{"formula": "crystalline Ru3Ti on top of a-ZrO2", "xc": "ML-r²SCAN", "remark": "a learned potential made the glass; this method failed a lab check", "metal gate effective work function [eV]": 4.17}
{"formula": "PbCu on top of a-SiO2", "xc": "ML-r²SCAN", "remark": "a learned potential made the glass; this method failed a lab check", "metal gate effective work function [eV]": 3.96}
{"formula": "CrW on amorphous SiO2", "xc": "ML-r²SCAN", "remark": "a learned potential made the glass; this method failed a lab check", "metal gate effective work function [eV]": 4.13}
{"formula": "crystalline W3Ta on amorphous Al2O3", "xc": "ML-r²SCAN", "remark": "a learned potential made the glass; this method failed a lab check", "metal gate effective work function [eV]": 4.24}
{"formula": "crystalline V3Pb on top of a-Al2O3", "xc": "ML-r²SCAN", "remark": "a learned potential made the glass; this method failed a lab check", "metal gate effective work function [eV]": 3.95}
{"formula": "largely disordered Be3Ni on top of a-ZrO2, with 2 O/nm² at the interface", "xc": "ML-r²SCAN", "remark": "a learned potential made the glass; this method failed a lab check", "metal gate effective work function [eV]": 3.69}
{"formula": "crystalline MoNi on amorphous Al2O3", "xc": "ML-r²SCAN", "remark": "a learned potential made the glass; this method failed a lab check", "metal gate effective work function [eV]": 4.44}
{"formula": "largely disordered AgPb on amorphous HfO2", "xc": "ML-r²SCAN", "remark": "a learned potential made the glass; this method failed a lab check", "metal gate effective work function [eV]": 4.08}
{"formula": "WSi on top of a-ZrO2", "xc": "ML-r²SCAN", "remark": "a learned potential made the glass; this method failed a lab check", "metal gate effective work function [eV]": 4.08}
{"formula": "Pt3Zr on top of a-ZrO2, with 4.5 O/nm² at the interface", "xc": "ML-r²SCAN", "remark": "a learned potential made the glass; this method failed a lab check", "metal gate effective work function [eV]": 4.87}
{"formula": "SrTc3 on amorphous HfO2", "xc": "ML-r²SCAN", "remark": "a learned potential made the glass; this method failed a lab check", "metal gate effective work function [eV]": 3.30}
{"formula": "WPt on top of a-ZrO2", "xc": "ML-r²SCAN", "remark": "a learned potential made the glass; this method failed a lab check", "metal gate effective work function [eV]": 4.43}
{"formula": "crystalline Zr3PtC4 on top of a-ZrO2", "xc": "ML-r²SCAN", "remark": "a learned potential made the glass; this method failed a lab check", "metal gate effective work function [eV]": 4.18}
{"formula": "PtTc on amorphous HfO2", "xc": "ML-r²SCAN", "remark": "a learned potential made the glass; this method failed a lab check", "metal gate effective work function [eV]": 4.58}
{"formula": "Hf3Cr on amorphous Al2O3 with 2 O/nm² between them", "xc": "ML-r²SCAN", "remark": "a learned potential made the glass; this method failed a lab check", "metal gate effective work function [eV]": 3.62}
{"formula": "crystalline Sn3NiC4 on top of a-ZrO2, with 4.5 O/nm² at the interface", "xc": "ML-r²SCAN", "remark": "a learned potential made the glass; this method failed a lab check", "metal gate effective work function [eV]": 4.11}
{"formula": "CaCd on top of a-SiO2", "xc": "ML-r²SCAN", "remark": "a learned potential made the glass; this method failed a lab check", "metal gate effective work function [eV]": 3.05}
{"formula": "crystalline AlTc on top of a-Al2O3", "xc": "ML-r²SCAN", "remark": "a learned potential made the glass; this method failed a lab check", "metal gate effective work function [eV]": 4.31}
{"formula": "TiLu on amorphous HfO2", "xc": "ML-r²SCAN", "remark": "a learned potential made the glass; this method failed a lab check", "metal gate effective work function [eV]": 3.33}
{"formula": "NbSn on top of a-Al2O3, with 7 O/nm² at the interface", "xc": "ML-r²SCAN", "remark": "a learned potential made the glass; this method failed a lab check", "metal gate effective work function [eV]": 4.94}
{"formula": "Ir3Mg on top of a-ZrO2, with 7 O/nm² at the interface", "xc": "ML-r²SCAN", "remark": "a learned potential made the glass; this method failed a lab check", "metal gate effective work function [eV]": 4.79}
{"formula": "AuGa on top of a-HfO2", "xc": "ML-r²SCAN", "remark": "a learned potential made the glass; this method failed a lab check", "metal gate effective work function [eV]": 4.02}
{"formula": "MoRh on top of a-Al2O3, with 4.5 O/nm² at the interface", "xc": "ML-r²SCAN", "remark": "a learned potential made the glass; this method failed a lab check", "metal gate effective work function [eV]": 5.03}
{"formula": "MoNi on top of a-HfO2", "xc": "ML-r²SCAN", "remark": "a learned potential made the glass; this method failed a lab check", "metal gate effective work function [eV]": 4.14}